crystal  symmetry  theory  reflectance (450 nm) [%]
Ti7NaN8  No. 225  ML-DFT (r2SCAN)  25.7
Al3Cu2  No. 194  ML-DFT (r2SCAN)  70.5